LaSc3Mn3Se9 in P21/m, neutral Se vacancy, Se-rich; ML-r2SCAN; ΔE_f: 3.26 eV
Pd4Al12Mn2Ti17 in No. 5; ML-r2SCAN, quasi-harmonic to first order; α_V/3 at 300 K (r2SCAN): 9.7 ×10⁻⁶ K⁻¹
1L WSSe (Se side down) supported on Ir(100); ML-r2SCAN+rVV10 with HSE06 band edges (remark: this method failed a lab check); n-type Schottky barrier: 1.12 eV
IrKHCl6 in No. 1; ML-HSE06; ε_∞: 3.68
Cu(111) on a BaSO4(001) (baryte structure) substrate; ML-r2SCAN+rVV10 with HSE06 band edges; n-type Schottky barrier: 4.18 eV
Al2InAs3 in No. 9, As self-interstitial; ML-HSE06 (remark: further charges may be stable); trap level E_t − E_v (+/0): 0.75 eV
Cd3Al7ScCa3Li6N14 in No. 82; ML-r2SCAN; B_0: 127 GPa
P212121 BaSiO3(001) on P42/mnm GeO2(110); ML-r2SCAN+rVV10 with HSE06 band edges; valence band step from GeO2 to BaSiO3: 0.03 eV
Be3ZnSe4 in No. 160; ML-r2SCAN; directionally averaged lattice thermal conductivity κ_l at 300 K for a monoisotopic composition (Peierls–Boltzmann equation, r2SCAN): 32 W/(m K)
Co3La4K6O15 in No. 146; ML-r2SCAN+U; shear modulus: 35.0 GPa
BeSiP2 in No. 122; ML-HSE06 with spin-orbit coupling where it matters, averaged at 300 K, over all directions; direction-averaged hole mass from HSE06: 0.45 m_e
a-SiO2-Al2O3-B2O3 (15 mol% Al2O3 and 10 mol% B2O3, balance SiO2); ML-r2SCAN+rVV10 (remark: a learned potential made the glass); formation energy E_f: -2.93 eV atom⁻¹
PbBa2S3 in No. 63; ML-HSE06; predicted band gap: 2.07 eV
Sr4InGa3Bi4S16 in P21/m; ML-r2SCAN+rVV10; B_0: 45.4 GPa
Th2RaK2Te6 in No. 12; ML-r2SCAN+rVV10; electron band mass: 0.86 m_e
Ni10Cu6FeS2O8 in No. 5; ML-r2SCAN+U+rVV10; effective mass (holes): 4.0 m_e
SnTl4S4 in No. 114, at 300 K; ML-r2SCAN+rVV10; lattice thermal conductivity without isotope scattering: 0.37 W/(m K)
Be2HfGe in No. 139; ML-r2SCAN; B_0: 131 GPa
Cs3HgGe2Cl9 in P-3m1; ML-r2SCAN+rVV10; effective mass (holes): 0.40 m_e
1L GaS supported on Ta(111); ML-r2SCAN+rVV10; ideal work of separation (unrelaxed): 5.84 J/m²
a-Nb2O5-Al2O3-SiO2-ZrO2 (27.1 mol% Nb2O5, 23.3 mol% Al2O3 and 21.1 mol% ZrO2, balance SiO2); ML-r2SCAN+rVV10 (remark: a learned potential made the glass); density: 3.85 g/cm^3
NiZn–AlN(000-1) interface; ML-r2SCAN with HSE06 band edges (remark: this method failed a lab check); n-type Schottky barrier: 3.15 eV
LuB3O6 in R3c; ML-r2SCAN; B_0: 96 GPa
Li2ZnSiS4 in Pna21, (110) surface, from the bulk band edges; ML-HSE06; ionization energy: 6.89 eV